Surrogate-model predictions

rhombohedral MgAl2Se4 (0001)/tetragonal SnO2 (110) by estimated r2SCAN+rVV10 -> work per unit area to separate the interface into two free surfaces 0.3 J/m^2
hexagonal YGa2 (10-11)/tetragonal Pt2Si (101) by estimated r2SCAN+rVV10 -> work per unit area to separate the interface into two free surfaces 2.6 J/m^2
α-B6O (10-11)/tetragonal Cu2ZnGeSe4 (101) by estimated r2SCAN+rVV10 -> work per unit area to separate the interface into two free surfaces 2.1 J/m^2
P-3m1 Ti2O(10-10) on Pnma HfSi(001) by estimated r2SCAN+rVV10 -> work per unit area to separate the interface into two free surfaces 3.6 J/m^2
cubic Laves phase YRh2 (111)/TaN (10-10) (P-62m) by estimated r2SCAN+rVV10 -> work per unit area to separate the interface into two free surfaces 4.2 J/m^2
hexagonal Pm (0001)/zircon-type HfSiO4 (101) by estimated r2SCAN+rVV10 (remark: this method failed a lab check: work of separation) -> work per unit area to separate the interface into two free surfaces 1.7 J/m^2
C2/m Ni3Sn4(100) on Pm-3m HfIr3(100) by estimated r2SCAN+rVV10 -> work per unit area to separate the interface into two free surfaces 4.1 J/m^2
rhombohedral As (0001)/monoclinic YNbO4 (22-1) by estimated r2SCAN+rVV10 (remark: this method failed a lab check: work of separation) -> work per unit area to separate the interface into two free surfaces 0.4 J/m^2
CsCl-type TbMg (100)/D0a Cu3Al (001) by estimated r2SCAN+rVV10 -> work per unit area to separate the interface into two free surfaces 2.7 J/m^2
cubic PtAl (111)/monoclinic TaAs2 (20-1) by estimated r2SCAN+rVV10 -> work per unit area to separate the interface into two free surfaces 2.4 J/m^2
CaCu5-type ThIr5 (11-21)/rhombohedral KErTe2 (0001) by estimated r2SCAN+rVV10 (remark: this method failed a lab check: work of separation) -> work per unit area to separate the interface into two free surfaces 0.6 J/m^2
Pm-3m ZrRh3(111) on P63/mmc La(0001) by estimated r2SCAN+rVV10 -> work per unit area to separate the interface into two free surfaces 3.7 J/m^2
Fm-3m Au(100) on I41md NbAs(103) by estimated r2SCAN+rVV10 -> work per unit area to separate the interface into two free surfaces 1.9 J/m^2
orthorhombic NiGe (001)/cubic V3Sb (100) by estimated r2SCAN+rVV10 -> work per unit area to separate the interface into two free surfaces 3.2 J/m^2
mullite-type Bi2Al4O9 (100)/cubic Cu3TaSe4 (110) by estimated r2SCAN+rVV10 -> work per unit area to separate the interface into two free surfaces 1.2 J/m^2
Pbam Ru5Si3(100) on R-3m NaInSe2(10-14) by estimated r2SCAN+rVV10 (remark: this method failed a lab check: work of separation) -> work per unit area to separate the interface into two free surfaces 1.7 J/m^2
Pmmn Ag3Sn(100) on R-3m SrZrN2(10-14) by estimated r2SCAN+rVV10 (remark: this method failed a lab check: work of separation) -> work per unit area to separate the interface into two free surfaces 1 J/m^2
B2 YbIn (110)/hexagonal WC (10-11) by estimated r2SCAN+rVV10 -> work per unit area to separate the interface into two free surfaces 2.8 J/m^2
FeB-type ZrGe (001)/cubic Na2S (111) by estimated r2SCAN+rVV10 (remark: this method failed a lab check: work of separation) -> work per unit area to separate the interface into two free surfaces 0.7 J/m^2
hexagonal La (0001)/orthorhombic Cu3Sn (100) by estimated r2SCAN+rVV10 -> work per unit area to separate the interface into two free surfaces 2.3 J/m^2
tetragonal ThOTe (001)/ReO3-type UO3 (100) by estimated r2SCAN+rVV10 -> work per unit area to separate the interface into two free surfaces 0.7 J/m^2
Fm-3m Au(100) on P-3m1 PtTe2(0001) by estimated r2SCAN+rVV10 -> work per unit area to separate the interface into two free surfaces 1.2 J/m^2
3C-Ag (110)/tetragonal Mo3B2 (201) by estimated r2SCAN+rVV10 -> work per unit area to separate the interface into two free surfaces 2.5 J/m^2
Fe(110) on VB(101) (CrB structure) by estimated r2SCAN+rVV10 (remark: this method has passed no lab check, and failed one on pairs that react) -> reversible work per unit area to separate the interface into two free surfaces 4.9 J/m^2
Pm-3m TbZn(100) on P6422 TaSi2(10-10) by estimated r2SCAN+rVV10 -> work per unit area to separate the interface into two free surfaces 3.5 J/m^2
Pm-3m ScAl3(110) on P4/mmm CuAu(110) by estimated r2SCAN+rVV10 -> work per unit area to separate the interface into two free surfaces 2.9 J/m^2
t-HfO2 (001)/orthorhombic perovskite BaTiO3 (100) by estimated r2SCAN+rVV10 -> work per unit area to separate the interface into two free surfaces 1.7 J/m^2
body-centered cubic V (110)/tetragonal Pd4Se (001) by estimated r2SCAN+rVV10 -> work per unit area to separate the interface into two free surfaces 4.8 J/m^2
hexagonal Cd (10-11)/tetragonal TaAs (001) by estimated r2SCAN+rVV10 -> work per unit area to separate the interface into two free surfaces 2.6 J/m^2
cubic ZrC (100)/cubic GeTe (100) by estimated r2SCAN+rVV10 (remark: this method failed a lab check: work of separation) -> work per unit area to separate the interface into two free surfaces 1.4 J/m^2
orthorhombic AgCuS (010)/PbFCl-type LaSF (001) by estimated r2SCAN+rVV10 -> work per unit area to separate the interface into two free surfaces 0.7 J/m^2
orthorhombic Pd7Se4 (100)/tetragonal Bi2O2Se (112) by estimated r2SCAN+rVV10 (remark: this method failed a lab check: work of separation) -> work per unit area to separate the interface into two free surfaces 1.2 J/m^2